Estimated by a model fitted to DFT

## LaYO3(001) (Pnma) with a TiSe2(0001) (P-3m1) overlayer
surrogate r2SCAN+rVV10 results
remark: this method failed a lab check: work of separation
ideal work of separation (W_sep): 0.6 J/m^2

## Nb(110) on Nb2C(01−11) (anti-CdI2 structure)
surrogate r2SCAN+rVV10 results
remark: this method has passed no lab check, and failed one on pairs that react
separation work: 4.16 J/m^2

## Ca2PI(10-14) (R-3m) with a GaSb(100) (F-43m) overlayer
surrogate r2SCAN+rVV10 results
ideal work of separation (W_sep): 0.95 J/m^2

## Si(100) (Fd-3m) with a PbZrO3(001) (Pbam) overlayer
surrogate r2SCAN+rVV10 results
ideal work of separation (W_sep): 1.26 J/m^2